{"compound": "Ge(SO3)2", "space_group": "P2_1/c", "system": "Cl_O center", "method": "ML-DFT-HSE06", "remark": "further charges may be stable", "transition level above valence band (+1/0) [eV]": 2.60}
{"compound": "La2O2(SO4)", "space_group": "C2/c", "system": "F_O center, under the most favorable growth conditions for the defect", "method": "ML-r2SCAN with HSE06 band edges", "remark": "further charges may be stable", "formation energy with Fermi level in mid gap [eV]": 0.58}
{"compound": "Ag2CuSi", "space_group": "P-3m1", "system": "(01-12) facet", "method": "ML-DFT-r2SCAN", "surface energy [J/m2]": 0.84}
{"compound": "Cu3ScO6", "space_group": "C2/m", "system": "(001) facet", "method": "ML-r2SCAN+U+rVV10", "ionization energy [eV]": 7.38}
{"compound": "glassy Zr0.54Hf0.27Al0.12Nb0.07O1.98", "method": "ML-r2SCAN+rVV10", "remark": "a learned potential made the glass", "formation energy [eV/atom]": -3.57}
{"compound": "amorphous Ge22Se8S46Te24", "method": "ML-DFT-r2SCAN", "remark": "a learned potential made the glass", "static dielectric constant": 9.6}
{"compound": "CsLiHfSe3", "space_group": "P21/m", "method": "ML-r2SCAN+rVV10", "mean electron mass [m_e]": 0.71}
{"compound": "Ba5Y3Al7Cu3", "space_group": "P-3m1", "system": "(11-22) surface", "method": "an ML model of the study of adsorption in HSE06 (starting from r2SCAN's structures)", "adsorption energy of CH3 by HSE06 [eV]": 0.05}